Q: What does ML-r2SCAN give for BeTiF<sub>6</sub> (P-1)?
A: The B<sub>0</sub> is 11.7 GPa.

Task: estimate the ML-r2SCAN result for Pt<sub>8</sub>AuB<sub>5</sub> (C2/m).
Answer: B<sub>0</sub> 211 GPa

Task: estimate the ML-r2SCAN result for Sr2Pt4Si3Fe (P-4m2).
Answer: B<sub>0</sub> 122 GPa

Task: estimate the ML-r2SCAN result for Na4As (I4/m).
Answer: B<sub>0</sub> 14.5 GPa

Task: estimate the ML-r2SCAN result for CsSc<sub>7</sub>Rh<sub>4</sub>Pt<sub>4</sub>Al<sub>3</sub>Te<sub>2</sub> (Pmmm).
Answer: B<sub>0</sub> 65 GPa

Task: estimate the ML-r2SCAN result for Mn3Al2Co15Sn2Rh5 (R-3m).
Answer: B<sub>0</sub> 189 GPa

Task: estimate the ML-r²SCAN+rVV10 result for CrZr<sub>3</sub>S (Pm-3m).
Answer: B<sub>0</sub> 113 GPa

Q: What does ML-r²SCAN+rVV10 give for C<sub>20</sub>H<sub>20</sub>CuF<sub>6</sub>N<sub>4</sub>P (I-4)?
A: The B<sub>0</sub> is 13.6 GPa.